| Crystal | Space group | Method | Predicted electronic band gap [eV] |
|---|---|---|---|
| CaCuAs2 | Pnma, No. 62 | ML-DFT-r2SCAN | 0.00 |